Estimates, from a fitted model

Each compound, then its ML-estimated Debye temperature [kelvin]
LaGe5Pd, 270
Sr8FeZr2C8, 300
CoIn$_4$Mg, 240
Nb$_{0.74}$Mo$_{0.26}$, 310
PFeAsO, 410
Mn$_2$Ti$_4$O, 450
NiSbTe (#198), 260
Rb3B11O18, 410
lithium copper pyrophosphate, 440
ScCe, 180
Ca8Al26.24Si19.76, 450
PPdAu, 190
RhPtOsTa (#47), 390
La$_{0.85}$Sr$_{0.15}$InO, 230
VCuKO$_4$, 350
Cr0.95Ru0.05Sb, 320